Machine-learning estimates for possibly hypothetical materials:

crystal; symmetry; case; method; result
cubic perovskite KMgH3(110)/cubic SiGe(110) heterojunction, lattice match 2; -; -; ML-r2SCAN+rVV10 with HSE06 band edges; valence band offset of the film with respect to the substrate -2.91 eV
monoclinic K3OF; C2/c, No. 15; -; ML-r2SCAN+rVV10; heat of formation -1.89 eV per atom
GdPt5; P6/mmm; (10-11) surface; ML-DFT (r2SCAN); sulfur adsorption energy calculated with the r²SCAN functional -2.34 eV
MgTa2O4; I41/a; Mg migration by the vacancy mechanism, charge: 2, path: the easiest; ML-r2SCAN+U on a learned potential's paths; migration energy 0.86 eV